Machine-learning estimates, not calculations

* F-43m NiMnSb(111) on Pm-3m YbIn(111): ML-predicted r2SCAN+rVV10 work of separation 2.41 J/m2
* orthorhombic Pd3Te2(010) grown on orthorhombic Mo2C(101): ML-predicted r2SCAN+rVV10 work of separation 3.15 J/m2
* tetragonal MnPd(101) grown on orthorhombic LiC(112): ML-predicted r2SCAN+rVV10 (remark: this method failed a lab check: work of separation) work of separation 1.29 J/m2
* P-3m1 PtTe2(0001) on R-3m Bi(0001): ML-predicted r2SCAN+rVV10 work of separation 0.41 J/m2
* cubic BeSe(110) grown on rhombohedral MgTiO3(10-14): ML-predicted r2SCAN+rVV10 work of separation 1.31 J/m2
* hexagonal Ti(10-11) grown on cubic NaCl(100): ML-predicted r2SCAN+rVV10 (remark: this method failed a lab check: work of separation) work of separation 0.59 J/m2
* cubic CoGa(110) grown on hexagonal Hf5Ge3(10-10): ML-predicted r2SCAN+rVV10 work of separation 3.82 J/m2
* tetragonal WSi2(001) grown on α-Al(111): ML-predicted r2SCAN+rVV10 work of separation 2.43 J/m2
* cubic ThN(100) grown on hexagonal La(0001): ML-predicted r2SCAN+rVV10 work of separation 1.97 J/m2
* palmierite-type Sr3V2O8(01-15) grown on layered hexagonal MgMoN2(10-10): ML-predicted r2SCAN+rVV10 work of separation 1.25 J/m2
* Fm-3m TiN(100) on P-43m Cu3VS4(100): ML-predicted r2SCAN+rVV10 (remark: this method failed a lab check: work of separation) work of separation 1.04 J/m2
* P63/mmc YSF(0001) on P-3m1 MgI2(0001): ML-predicted r2SCAN+rVV10 work of separation 0.26 J/m2
* cubic Ge(111) grown on orthorhombic AgCuS(100): ML-predicted r2SCAN+rVV10 work of separation 1.25 J/m2
* Pm-3m BaMoO3(111) on P-3m1 Ba5Ta4O15(0001): ML-predicted r2SCAN+rVV10 (remark: this method failed a lab check: work of separation) work of separation 2.77 J/m2
* cubic YH2(111) grown on trigonal CaMg2As2(0001): ML-predicted r2SCAN+rVV10 (remark: this method failed a lab check: work of separation) work of separation 0.86 J/m2
* I-42d SiO2(001) on I4/mmm Ca4Bi2O(001): ML-predicted r2SCAN+rVV10 work of separation 2.06 J/m2
* tetragonal Nb3B2(110) grown on cubic BP(110): ML-predicted r2SCAN+rVV10 (remark: this method failed a lab check: work of separation) work of separation 4.19 J/m2
* C2/m TaAs2(20-1) on P63/mcm Sc5Ge3(0001): ML-predicted r2SCAN+rVV10 work of separation 2.52 J/m2
* tetragonal TiAl(101) grown on monoclinic NbTe2(20-1): ML-predicted r2SCAN+rVV10 work of separation 1.34 J/m2
* hexagonal Dy(10-11) grown on zircon GdVO4(100): ML-predicted r2SCAN+rVV10 (remark: this method failed a lab check: work of separation) work of separation 2.28 J/m2
* cubic ZnAl2O4(100) grown on cubic perovskite KMgH3(100): ML-predicted r2SCAN+rVV10 work of separation 1.55 J/m2
* hexagonal PtSn(10-11) grown on tetragonal TiH2(101): ML-predicted r2SCAN+rVV10 work of separation 1.95 J/m2
* hexagonal NbB2(10-11) grown on α-Ti3AlC2(0001): ML-predicted r2SCAN+rVV10 work of separation 4.32 J/m2
* Chevrel-phase Mo3Te4(01-12) grown on SiO2(001) (I-42d): ML-predicted r2SCAN+rVV10 (remark: this method failed a lab check: work of separation) work of separation 0.67 J/m2
* monoclinic AlNbO4(20-1) grown on orthorhombic YCuS2(101): ML-predicted r2SCAN+rVV10 work of separation 0.75 J/m2
* face-centered cubic Rh(110) grown on cubic LaRu2(111): ML-predicted r2SCAN+rVV10 work of separation 3.79 J/m2
* orthorhombic PbCl2(001) grown on tetragonal MgF2(100): ML-predicted r2SCAN+rVV10 work of separation 0.31 J/m2
* C2/c Cu6Sn5(100) on I4/mmm Sr4As2O(001): ML-predicted r2SCAN+rVV10 (remark: this method failed a lab check: work of separation) work of separation 1.1 J/m2
* R-3m La2GeI2(0001) on P-3m1 AgScSe2(0001): ML-predicted r2SCAN+rVV10 work of separation 0.46 J/m2
* Ca(001)/X1 oxyorthosilicate-type La2SiO5(−101): ML-predicted r2SCAN+rVV10 (remark: this method failed a lab check: a work of adhesion's change between two substrates) work of separation 0.91 J/m2
* Pb(111)/ilmenite-type MgTiO3(0001): ML-predicted r2SCAN+rVV10 (remark: this method failed a lab check: a work of adhesion's change between two substrates) work of separation 0.54 J/m2
* hexagonal BeO(11-20) grown on orthorhombic AlTaO4(001): ML-predicted r2SCAN+rVV10 work of separation 0.3 J/m2